A fitted model's guesses (not first-principles results).

SrAuIn6 (P4/mmm, no. 123), (100) surface / ML-r2SCAN meta-GGA / vacuum work function 4.0 eV
Zr (P63/mmc), dilute Mn solute / ML-r2SCAN meta-GGA / impurity solution energy relative to its pure element 0.4 eV